Machine-learning estimates, not calculations

P6_3/mmc Ta2GaC (0001)/Fm-3m SrS (100) was studied in ML-estimated r2SCAN+rVV10 (remark: this method failed a lab check: work of separation), where its work of separation equals 1.2 J/m².